Surrogate-model predictions for known or invented materials:

ML-BEEF-vdW, on RPBE's structures predicts that the AuCdCe (11-22) surface in P-62m, No. 189 has an E_ads(O) from BEEF-vdW of -2.47 eV.
an ML model of a dielectric-dependent hybrid+SOC predicts that the SrZr0.75Ge0.25O3/AgTaO3 heterojunction, strained to PrScO3 (001) (remark: this method failed a lab check) has a conduction-band offset (AgTaO3 minus SrZr0.75Ge0.25O3) of -1.89 eV.
ML-r²SCAN gives HfO2 covered by crystalline NiZrN2, with 4.5 interfacial O atoms per nm² (remark: a learned potential made the glass; this method failed a lab check) an effective gate work function φ_m,eff of 4.50 eV.
ML-r²SCAN+rVV10 with HSE06 band edges predicts that 1L-BiOCl in contact with RuO2(110) (remark: this method failed a lab check) has an n-type barrier height of 0.52 eV.
ML-r²SCAN on a learned potential's paths gives interstitial chlorine (Cl(i)) diffusion in ClKO2 in Cmcm, No. 63 (ion charge: 2, path: the easiest) a diffusion energy barrier of 0.43 eV.
ML-PBE0 predicts that HfMgO4 in I4_1/a, No. 88 has a static relative permittivity of 23.4.
ML-r²SCAN+rVV10 gives InTa2Te4 in F-43m a ħω_p of 1.45 eV.
ML-r²SCAN predicts that Hf3W on amorphous Al2O3 (remark: a learned potential made the glass; this method failed a lab check) has an effective gate work function φ_m,eff of 3.63 eV.
ML-r²SCAN+rVV10 predicts that glassy TiHfON (33.9 at.% Ti, 3.8 at.% Hf, 36.1 at.% O and 26.2 at.% N) (remark: a learned potential made the glass) has a mass per unit volume of 4.84 g/cm3.
ML-r²SCAN+rVV10 with HSE06 band edges predicts that a film of P4_2/mnm Bi2MgO6(110) on F-43m SiGe(110) has a valence-band offset (Bi2MgO6 minus SiGe) of -1.83 eV.
ML-r²SCAN predicts that Al2O3 covered by largely disordered IrTl (remark: a learned potential made the glass) has a work of separation with slabs frozen at the interface geometry of 0.62 J m⁻².
ML-r²SCAN predicts that amorphous SiO2/HfO2 with a mixed-oxide dipole layer (50% In, 50% U) (remark: a learned potential made the glass; this method failed a lab check; the HfO2 is largely crystalline) has a ΔVt of -0.130 V.
ML-HSE06+SOC gives In0.3125Ga0.6875Sb/Al0.5Ga0.5As0.1875Sb0.8125 on In0.875Ga0.125As(001) (remark: this method failed a lab check) a valence-band offset (In0.3125Ga0.6875Sb minus Al0.5Ga0.5As0.1875Sb0.8125) of 0.48 eV.
ML-r²SCAN+U gives C2O6RbY in R-3, No. 148 an effective mass of a hole (m*_h) of 5.1 mₑ.
ML-RPBE predicts that the (01-11) surface of Dy2Rh12P7 in P-3 has an E_ad of H using RPBE of -0.50 eV.
ML-r²SCAN+rVV10 with HSE06 band edges predicts that 1L-ZrSe3 in contact with PdBi2 (remark: this method failed a lab check) has an n-type barrier height of 0.41 eV.
ML-r²SCAN+rVV10 gives Ag3Bi3NiSc in Pmmn, No. 59 a ħω_p of 3.84 eV.
ML-r²SCAN+rVV10 predicts that 2L-ZrTe5 (remark: this method failed a lab check) has a reversible work of separation per unit interface area of 0.270 J m⁻².
ML-r²SCAN+rVV10 gives F5Hf3In2 in Pmm2, No. 25 (remark: without LO-TO splitting) a top zone-centre optical mode of 437 cm-1.
ML-r²SCAN predicts that the AsMn8 (3-1-21) surface in R-3, No. 148 has a surface energy per unit area of 1.34 J m⁻².
ML-r²SCAN predicts that the SnZr (001) surface in I4_1/amd, No. 141 has a work function of 3.69 eV.
ML-r²SCAN, without spin-orbit coupling, over all directions gives GeO4S4Ti3 in P-1, No. 2 an effective mass of electrons of 1.16 mₑ.
ML-HSE06+SOC predicts that the GaAs0.5625Sb0.4375/Si0.375Ge0.625 heterojunction, strained to GaAs (001) (remark: this method failed a lab check) has a valence-band offset (GaAs0.5625Sb0.4375 minus Si0.375Ge0.625) of 0.27 eV.
ML-r²SCAN+rVV10 predicts that the CaCl6Ir (001) surface in C2/m, No. 12 (from the bulk band edges) has an E_vac − E_VBM of 7.16 eV.
ML-r²SCAN predicts that YZrScNbZn4Ga4 in P4mm has an incompressibility of 103 GPa.
ML-r²SCAN gives CaNp3In2Se10 in C2/m a direction-averaged phonon thermal conductivity of the isotopically pure crystal at 300 K from the Boltzmann transport equation with r2SCAN of 1.43 W/mK.
ML-HSE06+SOC predicts that the In0.4375Al0.5625As/In0.5Al0.125Ga0.375As0.8125P0.1875 heterojunction, strained to GaAs (001) (remark: this method failed a lab check) has a conduction-band offset (In0.5Al0.125Ga0.375As0.8125P0.1875 minus In0.4375Al0.5625As) of -0.36 eV.
ML-r²SCAN predicts that Cs3CuSr12Yb in P3m1, No. 156 has a shear modulus of 5.3 GPa.
ML-HSE predicts that O vacancy in Au2(S2O5)(SO3)2 in C2/c (remark: further charges may be stable) has a trap level E_t − E_v (0/+1) of 0.73 eV.
ML-r²SCAN gives HfO2 covered by Cd3Ru, with 2 interfacial O atoms per nm² (remark: a learned potential made the glass) a work of separation with slabs frozen at the interface geometry of 1.79 J m⁻².
ML-HSE gives Al3As3Si2 in Pmma, No. 51 an electronic contribution to the dielectric constant of 9.1.
ML-r²SCAN+rVV10 predicts that I4/mcm Zr2Ni(110)/P6_3/mmc V2AlC(0001) (remark: this method failed a lab check) has a work of separation (WoS) of 4.24 J m⁻².